Surrogate-model predictions for real and hypothetical materials.

Within ML-r²SCAN, ZnIn2GaCu (P-6m2) is found to have an interband imaginary permittivity ε″ at 2 eV of 20.8.